Estimates from a network trained on simulations (not first-principles results):

| Crystal | Space group | Method | Remark | Maximum zone-center phonon frequency (no LO-TO splitting) [cm^-1] |
|---|---|---|---|---|
| NaC3O3 | #129 | ML-r2SCAN meta-GGA | without LO-TO splitting | 1851 |